Estimates for ideal, clean interfaces

| compound | method | remark | W$_{sep}$ [J/m2] |
|---|---|---|---|
| I4/mcm Mo2B(211) on Pm-3m KMgF3(100) | ML-r2SCAN+rVV10 | this method failed a lab check: work of separation | 0.7 |
| hexagonal WN (0001)/hexagonal Ti (10-11) interface | ML-r2SCAN+rVV10 | - | 7.1 |
| Ru (0001) deposited on SrO-terminated SrTiO$_3$ (001) | ML-r2SCAN+rVV10 | this method failed a lab check: a work of adhesion's change between two substrates | 0.9 |
| cubic VH$_2$ (111)/cubic AlSb (111)A interface | ML-r2SCAN+rVV10 | this method failed a lab check: work of separation | 0.8 |